Estimates for ideal, clean interfaces

crystal  theory  remark  result
P4/mbm V₃B₂(201) deposited on Pm-3m SrHg(100)  estimated r2SCAN+rVV10  -  work of separation (WoS) 1.94 J/m²
Cd(0001)–TiSi(210) interface  estimated r2SCAN+rVV10  this method has passed no lab check, and failed one on pairs that react  interfacial cleavage energy 1.39 J/m²
I4₁/amd WB(001) deposited on F-43m ZrCoBi(100)  estimated r2SCAN+rVV10  this method failed a lab check: work of separation  work of separation (WoS) 3.13 J/m²
R-3c GaF3(0001) on R-3m NiBr2(0001)  estimated r2SCAN+rVV10  -  work of separation (WoS) 0.19 J/m²